Values estimated by a neural network for materials that may not exist (not first-principles results)

Crystal	Method	Remark	per-atom formation energy [eV per atom]
amorphous Ta2O5–ZrO2–Al2O3–La2O3 (43.5 mol% Ta2O5, 38.7 mol% ZrO2, 12.9 mol% Al2O3, 4.8 mol% La2O3)	ML-r2SCAN+rVV10	a learned potential made the glass	-3.25
amorphous Si0.155C0.845:H (29 at.% H, 2.372 g/cc)	ML-r2SCAN+rVV10	a learned potential made the glass	0.31
amorphous Si64Sr27B9 oxide	ML-r2SCAN+rVV10	a learned potential made the glass	-3.05
amorphous C-Zr-Mo (18 at.% Zr and 11 at.% Mo, balance C, 1.640 g/cc)	ML-r2SCAN+rVV10	a learned potential made the glass	0.20